Estimates for ideal, clean interfaces

Q: What does surrogate r2SCAN+rVV10 give for PrMg(100) covered by Ir3Si(001)?
A: The work of separation is 4.3 J/m².

Task: estimate the surrogate r2SCAN+rVV10 result for Ir(100) covered by Ta(100).
Answer: work of separation 6.1 J/m²

Task: estimate the surrogate r2SCAN+rVV10 result for SrZnO2(101) covered by Mn2Au(001) (remark: this method failed a lab check: work of separation).
Answer: work of separation 2.1 J/m²

Task: estimate the surrogate r2SCAN+rVV10 result for CdBr2(0001) covered by BaSe(100).
Answer: work of separation 0.3 J/m²

Task: estimate the surrogate r2SCAN+rVV10 result for Pm-3m VRh3(100) on Pm-3m ScAl3(100).
Answer: work of separation 5 J/m²

Task: estimate the surrogate r2SCAN+rVV10 result for Ta3N5(001) covered by Bi4Se3(0001) (remark: this method failed a lab check: work of separation).
Answer: work of separation 0.7 J/m²

Task: estimate the surrogate r2SCAN+rVV10 result for RbLaS2(0001) covered by FeGa3(111).
Answer: work of separation 0.4 J/m²

Task: estimate the surrogate r2SCAN+rVV10 result for Mg(0001) in contact with Ga2O3(0001) (corundum structure) (remark: this method failed a lab check: a work of adhesion's change between two substrates).
Answer: work of separation 1.9 J/m²

Q: What does surrogate r2SCAN+rVV10 give for Pd16S7(110) covered by Nb3Ge(110)?
A: The work of separation is 4.5 J/m².

Task: estimate the surrogate r2SCAN+rVV10 result for P42/mnm MoO2(100) on P-3m1 ZrTe2(0001).
Answer: work of separation 0.2 J/m²

Q: What does surrogate r2SCAN+rVV10 give for Cmc21 SrBi2Ta2O9(100) on Fd-3m MgIn2S4(100)?
A: The work of separation is 1.2 J/m².

Q: What does surrogate r2SCAN+rVV10 give for Ca(001) in contact with Ta-ended TaB2(0001) (aluminium diboride type) (remark: this method has passed no lab check, and failed one on pairs that react)?
A: The work of separation is 2.1 J/m².

Task: estimate the surrogate r2SCAN+rVV10 result for SrMg2As2(0001) covered by Ag(100) (remark: this method failed a lab check: work of separation).
Answer: work of separation 1.2 J/m²

Q: What does surrogate r2SCAN+rVV10 give for LaMg(110) covered by TiSb2(101)?
A: The work of separation is 2 J/m².

Task: estimate the surrogate r2SCAN+rVV10 result for monoclinic MoO2(10-1) covered by Ag(100).
Answer: work of separation 0.9 J/m²

Task: estimate the surrogate r2SCAN+rVV10 result for NbPd3(112) covered by Pd(110).
Answer: work of separation 3.9 J/m²

Task: estimate the surrogate r2SCAN+rVV10 result for Sc5Ge3(10-10) covered by ScRh3(100).
Answer: work of separation 4.7 J/m²

Task: estimate the surrogate r2SCAN+rVV10 result for CuAu(101) in contact with C(111) (diamond structure) (remark: this method failed its lab check).
Answer: work of separation 1.2 J/m²

Task: estimate the surrogate r2SCAN+rVV10 result for R-3m Ti8C5(01-12) on C2/m Ni3Sn4(001).
Answer: work of separation 2.3 J/m²

Q: What does surrogate r2SCAN+rVV10 give for P6/mmm YSi2(11-20) on R-3m PtTe(0001)?
A: The work of separation is 0.9 J/m².

Task: estimate the surrogate r2SCAN+rVV10 result for I4/mcm Ni2B(110) on R-3m LiPb(01-12).
Answer: work of separation 2.4 J/m²

Task: estimate the surrogate r2SCAN+rVV10 result for Ba3V2O8(0001) covered by cubic La(111) (remark: this method failed a lab check: work of separation).
Answer: work of separation 0.7 J/m²

Q: What does surrogate r2SCAN+rVV10 give for hexagonal NbN(10-10) covered by WC(11-20)?
A: The work of separation is 3.3 J/m².

Task: estimate the surrogate r2SCAN+rVV10 result for Pnma TcP3(100) on P4/mbm RbAlF4(100).
Answer: work of separation 0.4 J/m²

Q: What does surrogate r2SCAN+rVV10 give for MgAu(110) covered by Y2BiO2(103)?
A: The work of separation is 1.2 J/m².

Q: What does surrogate r2SCAN+rVV10 give for Cs(110) covered by Pd4Se(001)?
A: The work of separation is 1.4 J/m².

Q: What does surrogate r2SCAN+rVV10 give for Sm(0001) covered by ZrSi2(001)?
A: The work of separation is 2.8 J/m².

Task: estimate the surrogate r2SCAN+rVV10 result for Pd(100) covered by Pd2Si(0001).
Answer: work of separation 3.6 J/m²

Q: What does surrogate r2SCAN+rVV10 give for Ni5Ge3(100) covered by LaPd3(100)?
A: The work of separation is 3.3 J/m².

Task: estimate the surrogate r2SCAN+rVV10 result for Pt(111) in contact with N-ended Ta2N(0001) (ε-Fe2N type) (remark: this method has passed no lab check, and failed one on pairs that react).
Answer: work of separation 2.5 J/m²

Task: estimate the surrogate r2SCAN+rVV10 result for I4/mmm NbPd3(112) on P6/mmm YGa2(0001).
Answer: work of separation 3.1 J/m²

Task: estimate the surrogate r2SCAN+rVV10 result for Fd-3m ZrW2(111) on Pnma SrCaSn(100) (remark: this method failed a lab check: work of separation).
Answer: work of separation 2.2 J/m²